ML estimates for materials that may not exist.

When a dilute Ni dopant in Ag is calculated with ML-DFT (r2SCAN), the heat of solution from its element is 0.9 eV.